# Estimates from a network trained on simulations (not first-principles results)

As4 Sb2 Se6 Si6 Zn3 [P2_1, #4], substitutional La on the Zn site (La_{Zn}) / ML-r²SCAN with HSE06 band edges (remark: further charges may be stable) / donor ionization energy (1+/0): 0.25 eV